Cs7Cu7O12(O2)2 (P32) by ML-r2SCAN+U -> estimated band gap Eg 1.35 eV
Fm-3m NaBr (110)/Fm-3m Li2S (111) interface by ML-r2SCAN+rVV10 (remark: this method failed a lab check) -> work of separation W_sep 0.30 J/m²
glassy ZrO2-HfO2-La2O3 (molar ratio 62.6:27.5:9.9) by ML-r2SCAN+rVV10 (remark: a learned potential made the glass) -> ΔEf -3.72 eV atom⁻¹
Rh2CuSn (Fm-3m), (111) surface by ML-r2SCAN -> surface formation energy 1.99 J/m²
NdTeO4 (Pna21) by ML-r2SCAN -> bulk modulus 110 GPa
glassy C39H30Si23O8 (3.020 g/cc) by ML-r2SCAN+rVV10 (remark: a learned potential made the glass) -> Young modulus 313 GPa
Na (P63/mmc), (10-11) surface by ML-r2SCAN -> surface formation energy 0.22 J/m²
Pnma GeS (100)/P4mm BaTiO3 (100) interface by ML-r2SCAN+rVV10 (remark: this method failed a lab check) -> work of separation W_sep 0.63 J/m²
bcc Ta, Fe at infinite dilution by ML-r2SCAN -> enthalpy of dissolution of the solute from its elemental form 0.37 eV
R-3m RbTbSe2 (0001)/P-3m1 HfS2 (0001) interface by ML-r2SCAN+rVV10 (remark: this method failed a lab check) -> work of separation W_sep 0.36 J/m²
AlZn2Se3S (P4/mmm) by ML-r2SCAN+rVV10 -> bulk modulus 51.5 GPa
glassy MgO-doped SiO2 (24 mol% MgO) by ML-HSE06 (remark: a learned potential made the glass) -> estimated energy gap including band tails 5.60 eV
a-Yb0.9Mg0.1O1.45/monolayer MoTe2 interface by ML-r2SCAN with hybrid band edges (remark: a learned potential made the glass; this method failed a lab check) -> conduction-band offset ΔEc (Yb0.9Mg0.1O1.45 relative to MoTe2) 2.39 eV
Y2FePt3Si4 (P-4m2) by ML-r2SCAN -> plasma frequency 2.76 eV
amorphous Sn16Se40Pb44 by ML-r2SCAN (remark: a learned potential made the glass) -> static k value 30.9
glassy HfO2-ZrO2-Nb2O5-SiO2 (molar ratio 56.7:27.8:7:8.6) by ML-r2SCAN with HSE06's shift (remark: a learned potential made the glass; this method failed a lab check) -> estimated band gap energy by the Tauc method 4.53 eV
amorphous Si57C20H23 at 2.052 g/cm³ by ML-r2SCAN+rVV10 (remark: a learned potential made the glass) -> Young modulus 91 GPa
CsTl2AlF6 (cesium thallium aluminum fluoride) (R-3m) by ML-r2SCAN -> optical dielectric constant 2.75
LiGaS2 (lithium gallium sulfide) (C2/m) by ML-HSE06 -> optical dielectric constant 4.66
LaEr9Bi2Pt2Sn7Ge3O42 (P-3m1), temperature: 300 by ML-r2SCAN -> average LTC at 300 K excluding isotope scattering, from r2SCAN Boltzmann transport calculations 2.26 W m-1 K-1
Ca4LaO(BO3)3 (Cm), Cl incorporated on the O sublattice (Cl_O) by ML-r2SCAN with HSE06 band edges (remark: further charges may be stable) -> E(+/0) - E_VBM 5.02 eV
InP/In0.9375Ga0.0625As0.875P0.125 heterojunction on a (110) InAs substrate by ML-HSE06 + SOC (remark: this method failed a lab check) -> conduction band step from InP to In0.9375Ga0.0625As0.875P0.125 -0.27 eV
PbSnO3/SrZrO3 heterojunction on a (001) CaZrO3 substrate by an ML model of a dielectric-dependent hybrid + SOC (remark: this method failed a lab check) -> conduction band step from PbSnO3 to SrZrO3 1.82 eV
Mo3Te (molybdenum telluride) (Pm-3n), (221) surface by ML-PBEsol -> E_vac − EF 4.11 eV
BaGaF5 (P212121), S on F's site by ML-r2SCAN with HSE06 band edges (remark: further charges may be stable) -> E(0/-) - E_VBM 4.18 eV
Al0.5625Ga0.4375N/In0.0625Al0.9375Sb on In0.0625Al0.9375N(10−10) by ML-HSE06 + SOC (remark: this method failed a lab check) -> valence band step from In0.0625Al0.9375Sb to Al0.5625Ga0.4375N -2.14 eV
CuMn7O12 (copper manganese oxide) (Im-3), single Cu ↔ Mn site swap, charge: 0 by ML-r2SCAN+U -> defect formation energy E_form of a closely spaced antisite pair 0.61 eV
KBiO2 (potassium bismuth oxide) (C2/c), (010) surface by ML-r2SCAN+rVV10 -> ionisation energy 3.98 eV
film of Fm-3m Mg2Si (111) on R-3m NaYS2 (0001) by ML-r2SCAN+rVV10 with HSE06 band edges -> valence band step from NaYS2 to Mg2Si 2.82 eV
CsGdMo2O8 (cesium gadolinium molybdenum oxide) (P-3m1) by ML-r2SCAN -> heat of formation -2.60 eV atom⁻¹
La2Co5Si4 (lanthanum cobalt silicide) (Fmmm) by ML-r2SCAN -> plasma frequency 2.85 eV
BaCuSbI2Se (Cmcm) by ML-r2SCAN+rVV10 -> hole effective mass mp* 1.09 m_e